Estimates, from a fitted model

# ML-estimated formation energy [eV/atom]; ML-estimated bulk modulus [gigapascals]; ML-estimated melting point [kelvins]
K2RbTmCl6 (Fm-3m): -2.44, 17.4, 1052
Sc₅Ti₃: -0.08, 68, 1537
La₂MoSe₄S: -1.65, 67, 1648
Mg1.4Li0.6C3: 0.10, 79, 1460
Mg3AlP3 (P4/mmm): -0.75, 60, 1568
HoTaSe₄: -1.33, 47.3, 1618
LaKCs₂Br₆: -2.18, 13.5, 1014
CsH₅Se₃: -0.37, 8.7, 401
Ca(YBr4)2: -2.21, 16.7, 898
Ti2FePt: -0.60, 187, 1781
K0.35Zn0.02Co0.98O2: -1.32, 66, 1275
LuNi: -0.44, 92, 1466
AlClSe: -1.43, 16.0, 837
Li0.1Mn0.97Fe0.03O2 (Fd-3m): -1.91, 151, 1536
Nb2AlN (P63/mmc): -0.85, 198, 2206
Ga0.03Cr1.97O3 (R-3c): -2.35, 231, 2436
BaY₅O₇F₃: -4.06, 128, 2244
Nd3VCr3AsO14: -2.82, 140, 1854
La₂YbSnClO₂: -2.71, 67, 1694
Zn2MnGe: -0.11, 87, 969
In1.27Cu0.73: -0.07, 71, 719
FeBr (#138): -0.56, 21.3, 839
KBi₂S₃Cl (#11): -0.80, 25.5, 880
MgSe2 (Pnnm): -0.99, 57, 1209